## amorphous Ga20Sb5Se75
ML-r2SCAN+rVV10 results
remark: a learned potential made the glass
mean coordination number (MCN): 3

## a-C₅₁H₄₉ (mass density 1.830 g cm⁻³)
ML-r2SCAN+rVV10 results
remark: a learned potential made the glass; the potential biases the coordination
mean coordination number (MCN): 3

## a-As₃₁Se₅₀Te₁₉
ML-r2SCAN+rVV10 results
remark: a learned potential made the glass
mean coordination number (MCN): 2

## a-P₅₃Si₄₇
ML-r2SCAN+rVV10 results
remark: a learned potential made the glass
mean coordination number (MCN): 4

## Ni₃₇W₂₈Ir₁₄Ge₂₁ metallic glass
ML-DFT (r2SCAN) results
remark: a learned potential made the glass
mean coordination number (MCN): 12

## amorphous Fe76O17Ta7
ML-DFT (r2SCAN) results
remark: a learned potential made the glass
mean coordination number (MCN): 11

## Co₆₄Ni₂₀Zr₁₆ metallic glass
ML-DFT (r2SCAN) results
remark: a learned potential made the glass
mean coordination number (MCN): 12

## a-Ge₃₇Sb₁₅Si₆S₄₂
ML-r2SCAN+rVV10 results
remark: a learned potential made the glass
mean coordination number (MCN): 3

## a-Si₅₇Te₄₃
ML-r2SCAN+rVV10 results
remark: a learned potential made the glass
mean coordination number (MCN): 3

## a-Ge₂₄Te₄₈Se₂₈
ML-r2SCAN+rVV10 results
remark: a learned potential made the glass
mean coordination number (MCN): 3

## Sn₈₉Ca₁₁ metallic glass (mass density 2.456 g cm⁻³)
ML-r2SCAN+rVV10 results
remark: a learned potential made the glass; the potential biases the coordination
mean coordination number (MCN): 4

## Co₈₈Y₇Fe₅ metallic glass
ML-DFT (r2SCAN) results
remark: a learned potential made the glass
mean coordination number (MCN): 12

## Cu metallic glass (mass density 3.219 g cm⁻³)
ML-r2SCAN+rVV10 results
remark: a learned potential made the glass; the potential biases the coordination
mean coordination number (MCN): 8

## amorphous O93H7 at 2.391 g/cm³
ML-r2SCAN+rVV10 results
remark: a learned potential made the glass; the potential biases the coordination
mean coordination number (MCN): 4

## a-Si₆₄N₂₈Ta₈ (mass density 2.233 g cm⁻³)
ML-r2SCAN+rVV10 results
remark: a learned potential made the glass; the potential biases the coordination
mean coordination number (MCN): 4

## a-Ge₄₂Te₄₅As₁₃
ML-r2SCAN+rVV10 results
remark: a learned potential made the glass
mean coordination number (MCN): 3